{"formula": "Fe7Si", "sg": "Pm-3", "xc": "ML-r2SCAN", "plasma energy ħω_p [eV]": 3.84}